Estimates for ideal, clean interfaces

| Formula | Method | Separation work [J/m^2] |
|---|---|---|
| hexagonal Nb3S4 (10-10) grown on hexagonal Be (0001) | ML-r2SCAN+rVV10 | 1.69 |